Surrogate-model predictions

monoclinic HfO$_2$, As at the Hf position next to C at the O position by ML-estimated HSE06 → pairing energy (positive means attraction) for $\mathrm{As_{Hf}}^{-}$ + $\mathrm{C_{O}}^{2-}$ -> ($\mathrm{As_{Hf}}$-$\mathrm{C_{O}}$)$^{3-}$ 0.5 eV
α-Al$_2$O$_3$, As at the Al position next to Sr at the Al position by ML-predicted HSE06 → pairing energy (positive means attraction) for E$_F$ at midgap 0.85 eV
cubic GaSb, Cl at the Sb position next to a Ga-on-Sb antisite by surrogate HSE06 → pairing energy (positive means attraction) for $\mathrm{Cl_{Sb}}^{+}$ + $\mathrm{Ga_{Sb}}^{2-}$ -> ($\mathrm{Cl_{Sb}}$-$\mathrm{Ga_{Sb}}$)$^{-}$ 0.59 eV
hexagonal GaN, La at the Ga position next to an interstitial H atom by ML-estimated HSE06 → pairing energy (positive means attraction) for $\mathrm{La_{Ga}}^{0}$ + $\mathrm{H_{i}}^{+}$ -> ($\mathrm{La_{Ga}}$-$\mathrm{H_{i}}$)$^{+}$ 0.66 eV
diamond cubic Si (Fd$\bar{3}$m), substitutional Al dopant next to an interstitial N atom by ML-HSE06 → pairing energy (positive means attraction) for $\mathrm{Al_{Si}}^{-}$ + $\mathrm{N_{i}}^{+}$ -> ($\mathrm{Al_{Si}}$-$\mathrm{N_{i}}$)$^{0}$ 1.15 eV
Si2N2O (Cmc21), B on Si's site next to Sb on Si's site by ML-estimated HSE06 → pairing energy (positive means attraction) for neutral defects 4.48 eV
2H-WS$_2$, Mg at the W position next to Sn at the W position by ML-HSE06 → pairing energy (positive means attraction) for $\mathrm{Mg_{W}}^{2-}$ + $\mathrm{Sn_{W}}^{-}$ -> ($\mathrm{Mg_{W}}$-$\mathrm{Sn_{W}}$)$^{3-}$ -0.48 eV
bixbyite In$_2$O$_3$, As at the O position next to Sn at the In position by ML-HSE06 → pairing energy (positive means attraction) for Fermi level at the host's own trapped hole's level -1.53 eV
α-quartz SiO$_2$, Cd at the Si position next to an interstitial H atom by estimated HSE06 → pairing energy (positive means attraction) for $\mathrm{Cd_{Si}}^{-}$ + $\mathrm{H_{i}}^{+}$ -> ($\mathrm{Cd_{Si}}$-$\mathrm{H_{i}}$)$^{0}$ 2.3 eV
HfSiO4 (I41/amd), La on Hf's site next to Re on Hf's site by ML-predicted HSE06 → pairing energy (positive means attraction) for $\mathrm{La_{Hf}}^{-}$ + $\mathrm{Re_{Hf}}^{+}$ -> ($\mathrm{La_{Hf}}$-$\mathrm{Re_{Hf}}$)$^{0}$ 0.4 eV
α-CaF$_2$, Al at the Ca position next to Ta at the Ca position by ML-HSE06 → pairing energy (positive means attraction) for E$_F$ at midgap -0.18 eV
C (Fd$\bar{3}$m), substitutional Sc dopant next to an interstitial H atom by ML-predicted HSE06 → pairing energy (positive means attraction) for $\mathrm{Sc_{C}}^{-}$ + $\mathrm{H_{i}}^{0}$ -> ($\mathrm{Sc_{C}}$-$\mathrm{H_{i}}$)$^{-}$ 0.33 eV
zinc-blende AlAs, Hf at the Al position next to an interstitial Li atom by estimated HSE06 → pairing energy (positive means attraction) for E$_F$ at the VBM -0.24 eV
HfZrO4 (Pc), Cu on Hf's site next to interstitial H, an ordered alloy by ML-HSE06 → pairing energy (positive means attraction) for neutral defects 5.24 eV
baddeleyite (ZrO$_2$), Al at the Zr position next to an interstitial Cr atom by ML-HSE06 → pairing energy (positive means attraction) for $\mathrm{Al_{Zr}}^{-}$ + $\mathrm{Cr_{i}}^{-}$ -> ($\mathrm{Al_{Zr}}$-$\mathrm{Cr_{i}}$)$^{2-}$ 0.36 eV
cuprite (Cu$_2$O), Na at the Cu position next to W at the Cu position by estimated HSE06 → pairing energy (positive means attraction) for E$_F$ at midgap 0.19 eV
rutile SnO2 (P42/mnm), Al on Sn's site next to Sr on Sn's site by surrogate HSE06 → pairing energy (positive means attraction) for neutral defects 1.32 eV
rhombohedral perovskite AlLaO$_3$, Ag at the Al position next to Ge at the La position by ML-HSE06 → pairing energy (positive means attraction) for $\mathrm{Ag_{Al}}^{2-}$ + $\mathrm{Ge_{La}}^{3-}$ -> ($\mathrm{Ag_{Al}}$-$\mathrm{Ge_{La}}$)$^{5-}$ -0.53 eV
zinc-blende InP (F$\bar{4}$3m), Fe at the In position next to an interstitial Co atom by estimated HSE06 → pairing energy (positive means attraction) for E$_F$ at the CBM 0.64 eV
h-BN, Nb at the B position next to an interstitial O atom by estimated HSE06 → pairing energy (positive means attraction) for $\mathrm{Nb_{B}}^{0}$ + $\mathrm{O_{i}}^{-}$ -> ($\mathrm{Nb_{B}}$-$\mathrm{O_{i}}$)$^{-}$ 3.63 eV
beta-Ga$_2$O$_3$, Mo at the Ga position next to Se at the O position by ML-estimated HSE06 → pairing energy (positive means attraction) for $\mathrm{Mo_{Ga}}^{3+}$ + $\mathrm{Se_{O}}^{0}$ -> ($\mathrm{Mo_{Ga}}$-$\mathrm{Se_{O}}$)$^{3+}$ 0.02 eV
wurtzite AlN, Ca at the Al position next to Na at the Al position by ML-predicted HSE06 → pairing energy (positive means attraction) for $\mathrm{Ca_{Al}}^{-}$ + $\mathrm{Na_{Al}}^{-}$ -> ($\mathrm{Ca_{Al}}$-$\mathrm{Na_{Al}}$)$^{2-}$ -0.15 eV
4H-SiC (P63mc), Be on Si's site next to Pt on C's site by estimated HSE06 → pairing energy (positive means attraction) for $\mathrm{Be_{Si}}^{-}$ + $\mathrm{Pt_{C}}^{2+}$ -> ($\mathrm{Be_{Si}}$-$\mathrm{Pt_{C}}$)$^{+}$ 3.57 eV
cubic Sc2O3 (Ia-3), Br on O's site next to interstitial H by surrogate HSE06 → pairing energy (positive means attraction) for $\mathrm{Br_{O}}^{+}$ + $\mathrm{H_{i}}^{+}$ -> ($\mathrm{Br_{O}}$-$\mathrm{H_{i}}$)$^{2+}$ 0.01 eV
zinc-blende CdTe (F-43m), F on Te's site next to P on Te's site by surrogate HSE06 → pairing energy (positive means attraction) for $\mathrm{F_{Te}}^{+}$ + $\mathrm{P_{Te}}^{-}$ -> ($\mathrm{F_{Te}}$-$\mathrm{P_{Te}}$)$^{0}$ 0.44 eV
hexagonal La$_2$O$_3$ (P$\bar{3}$m1), Mo at the La position next to an interstitial Cu atom by ML-estimated HSE06 → pairing energy (positive means attraction) for $\mathrm{Mo_{La}}^{3-}$ + $\mathrm{Cu_{i}}^{-}$ -> ($\mathrm{Mo_{La}}$-$\mathrm{Cu_{i}}$)$^{4-}$ 0.85 eV
ZnGaInO$_4$ (P2/m), Ga-on-Zn antisite next to Sr at the In position, an ordered alloy by estimated HSE06 → pairing energy (positive means attraction) for $\mathrm{Ga_{Zn}}^{+}$ + $\mathrm{Sr_{In}}^{-}$ -> ($\mathrm{Ga_{Zn}}$-$\mathrm{Sr_{In}}$)$^{0}$ 0.35 eV
molybdenite (MoS$_2$) (P6$_3$/mmc), C at the Mo position next to Cu at the Mo position by ML-predicted HSE06 → pairing energy (positive means attraction) for $\mathrm{C_{Mo}}^{-}$ + $\mathrm{Cu_{Mo}}^{-}$ -> ($\mathrm{C_{Mo}}$-$\mathrm{Cu_{Mo}}$)$^{2-}$ 0.63 eV
diamond-cubic Ge, vacancy next to an interstitial Mn atom by ML-predicted HSE06 → pairing energy (positive means attraction) for E$_F$ at the CBM 2.39 eV
zinc-blende GaP, interstitial Co atom next to an interstitial Na atom by ML-estimated HSE06 → pairing energy (positive means attraction) for E$_F$ at the CBM 0.56 eV
zinc-blende GaAs (F-43m), As on Ga's site next to Fe on Ga's site by surrogate HSE06 → pairing energy (positive means attraction) for neutral defects 0.75 eV